## AlGa₃Ca₂ (#69)
ML-r2SCAN results
formation energy: -0.51 eV/atom

## In₂CdCl₄ (#55), (110)-oriented surface
ML-r2SCAN results
surface energy: 0.11 J/m2

## PdLuLiO₄ (#74)
ML-r2SCAN+U results
bulk modulus: 111 GPa

## Sr₀.₅Ca₀.₅HfO₃/KTa₀.₂₅Sb₀.₇₅O₃ (substrate: KTaO₃(001))
an ML model of a dielectric-dependent hybrid+SOC results
remark: this method failed a lab check
hole barrier from the first layer into the second: 0.17 eV

## Rh₂RuNi₉ (#164), (0001)-oriented surface
ML-r2SCAN results
work function: 4.99 eV

## zinc sulfide (ZnS) (#181), (101̄0)-oriented surface, from the bulk band edges
ML-HSE06 results
ionization energy: 6.55 eV

## TcMo₅ (#230)
ML-r2SCAN results
phonon-limited resistivity at 300 K: 13.1 μΩ cm

## amorphous Si80Ti11Ta9 oxide
ML-r2SCAN results
remark: a learned potential made the glass
formation energy: -2.94 eV/atom

## AlScCa₂S₅ (#121), (102)-oriented surface
ML-r2SCAN results
surface energy: 0.63 J/m2

## amorphous Sn64Si26Mo10 oxide
ML-r2SCAN+rVV10 results
remark: a learned potential made the glass
formation energy: -2.07 eV/atom

## Ta5WMn2Fe16Ga8 (P4/mmm)
ML-r2SCAN results
shear modulus: 97 GPa

## Sn impurity in Al at T = 850 K
ML-r2SCAN results
free energy of segregation to grain boundaries: -0.65 eV